Estimated by a model fitted to DFT

compound	system	functional	remark	charge-state transition level (0/−) referenced to the VBM [eV]
baddeleyite-type HfO2	H–Fe complex (H_{i}–Fe_{i})	surrogate HSE06 hybrid DFT	shallow levels aren't counted	4.21